Machine-learning estimates, not calculations

{"compound": "germanium", "system": "Sb on Ge's site next to interstitial Cr", "method": "estimated HSE06", "defect-pair binding energy for Sb_Ge(+1) + Cr_i(0) → Sb_Ge–Cr_i(+1) [eV]": 0.15}
{"compound": "4H-SiC", "system": "complex of the S-on-C substitution and one Mg atom in place of a host Si atom at nearest-neighbour separation", "method": "ML-predicted HSE06", "binding energy in the neutral charge state [eV]": 6.18}
{"compound": "bixbyite In2O3", "system": "nearest-neighbour configuration of Se occupying one O site and C substituting for O", "method": "ML-HSE06", "binding energy (positive if they attract) (between neutral defects) [eV]": 0.86}
{"compound": "zinc-blende CdTe", "space_group": "F-43m", "system": "Hf_Cd-O_Te complex", "method": "ML-estimated HSE06", "binding energy for E_F pinned at the conduction band's bottom [eV]": 0.4}
{"compound": "hexagonal GaN", "system": "first-neighbour pair formed by the Cu_i defect and the Hf_Ga substitutional defect", "method": "ML-HSE06", "binding energy evaluated at the valence band's top [eV]": -0.84}
{"compound": "wurtzite ZnO", "system": "+1 state of interstitial Se", "method": "ML-predicted r2SCAN", "migration barrier [eV]": 0.71}
{"compound": "cubic Y2O3", "space_group": "Ia-3", "system": "complex of Zr on the Y site and interstitial C", "method": "ML-predicted HSE06", "remark": "shallow levels aren't counted", "E(+3/+2) − E_VBM [eV]": 2.42}
{"compound": "monoclinic HfO2", "system": "N substituting for O and a single N atom replacing O on neighbouring sites", "method": "estimated HSE06", "remark": "shallow levels aren't counted", "ε(+3/+2) referenced to the valence band edge [eV]": 2.03}
{"compound": "zinc-blende GaSb", "system": "complex of C substituting for Ga and Te on the Sb sublattice at nearest-neighbour separation", "method": "estimated HSE06", "remark": "shallow levels aren't counted", "transition level below conduction band (+2/0) [eV]": 0.64}
{"compound": "wurtzite AlN", "system": "substitutional Zn on the Al sublattice paired with a N interstitial", "method": "ML-HSE06", "remark": "shallow levels aren't counted", "thermodynamic +2/+1 level above the valence band [eV]": 0.92}
{"compound": "ZrO2", "space_group": "P42/nmc", "system": "iron migration by the interstitial mechanism, tetragonal, charge +1", "method": "ML-predicted HSE06", "long-range migration barrier [eV]": 2.01}
{"compound": "alpha-quartz silica", "system": "vanadium in an interstitial position paired with the oxygen self-interstitial", "method": "surrogate HSE", "E_bind (neutral pair from neutral constituents, > 0 is attractive) [eV]": 4.84}
{"compound": "bulk 2H-MoS2", "system": "Mn interstitial next to an extra, interstitial Mo atom", "method": "ML-predicted HSE06", "binding energy of the neutral pair [eV]": 0.99}
{"compound": "wurtzite BeO", "system": "Ag on Be's site next to Li on Be's site", "method": "surrogate HSE06", "remark": "shallow levels aren't counted", "-1/-2 level below the conduction band minimum [eV]": 6.06}
{"compound": "rutile SnO2", "system": "complex of interstitial Cl and In substituting for Sn at nearest-neighbour separation", "method": "surrogate HSE06", "binding energy in the neutral charge state [eV]": 3.07}
{"compound": "rutile (TiO2)", "system": "Li occupying one Ti site adjacent to a single Si atom replacing O", "method": "ML-estimated HSE06", "binding energy of the pair in charge state +3 [eV]": 2.29}